The numbers that follow are not calculations or measurements: all are machine-learned estimates of what the specified method would give. Some random noise has been added.

Property: binding energy of the complex (energy released on pairing) for neutral defects; system: a nearest-neighbor N_O–Cr_In pair in bixbyite In2O3; ML-HSE06 value: 1.6 eV.
Method: ML-HSE06; property: binding energy E_b (neutral pair from neutral constituents, positive if bound); structure: H on O's site next to interstitial Sc in β-Ga2O3 (C2/m); value: about 0.1 eV.
The short answer is that the ML-HSE06 pair binding energy (energy cost of separating the pair) for neutral defects for a Ba–Cu defect pair (Ba_Al–Cuᵢ) in θ-aluminum oxide is about 5.6 eV.
For La on Sr's site next to interstitial W in tetragonal SrTiO3 (I4/mcm), the binding energy (neutral pair from neutral constituents, positive if bound) expected from ML-HSE06 is about 0.60 eV.
For reference, the ML-HSE06 pairing energy (neutral pair from neutral constituents, > 0 is attractive) for the vacancy-Pt pair (Va_S–Pt_Mo) in 2H-MoS2 is about 1.6 eV.
We consider the Br–W complex (Br(O)–W(i)) in theta-Al2O3, for which the ML-HSE06 association energy (neutral pair from neutral constituents, isolated defects minus complex) is about -1.2 eV.
We consider a complex of a single H atom replacing S and an extra Sc atom on the monolayer at nearest-neighbour separation in WS₂ monolayer, for which the ML-HSE06 complex binding energy (sum of the two neutral formation energies minus that of the neutral pair) is about 2.5 eV.
